Y<sub>0.5</sub>La<sub>0.5</sub>O<sub>0.91</sub>N<sub>0.39</sub> on top of GaN by ML-r²SCAN with hybrid band edges (remark: a learned potential made the glass; this method failed a lab check) -> ΔE<sub>c</sub> (barrier for electrons) 0.7 eV
orthorhombic MgO<sub>5</sub>Se<sub>2</sub> [Pbcn, orthorhombic], Cu<sub>Mg</sub> center by ML-r²SCAN with HSE06 band edges (remark: further charges may be stable) -> E(+/0) - E<sub>VBM</sub> 0.5 eV
trigonal Br<sub>6</sub>MgRbY [P-31c, trigonal], temperature: 300 by ML-r²SCAN+rVV10 -> κ<sub>L</sub> (avg., isotopically pure, 300 K, r2SCAN-BTE) 0.6 W/(m K)
monoclinic ZnAs<sub>2</sub>(100)/chalcopyrite AgInTe<sub>2</sub>(001) stack by ML-r²SCAN+rVV10 with HSE06 band edges -> valence band discontinuity ΔE<sub>v</sub> (positive if higher in ZnAs<sub>2</sub>) 0.1 eV
TiAl(101) in contact with Si<sub>2</sub>N<sub>2</sub>O(010) (sinoite structure) by ML-r²SCAN+rVV10 with HSE06 band edges -> n-type SBH 3.6 eV
orthorhombic BrLiO<sub>3</sub> [P2<sub>1</sub>2<sub>1</sub>2<sub>1</sub>, orthorhombic], (001) face, from the bulk band edges by ML-r²SCAN+rVV10 -> valence band maximum below the vacuum level 7.7 eV
MnRhPdGa [P21/m], (100) surface by ML-r2SCAN -> vacuum work function 4.6 eV
In0.75Ga0.25As/In0.375Al0.625As0.5Sb0.5 on AlSb(001) by ML-HSE06 with spin–orbit coupling (remark: this method failed a lab check) -> valence band discontinuity ΔE<sub>v</sub> (positive if higher in In<sub>0.75</sub>Ga<sub>0.25</sub>As) 0.0 eV